1. Ti2DyN (R-3m): ML-r2SCAN meta-GGA vibrational contribution to the free energy at 100 K 45.5 meV atom⁻¹
2. ScCr2GeS6 (R3): ML-r2SCAN meta-GGA cohesive energy (E_coh) 4.31 eV atom⁻¹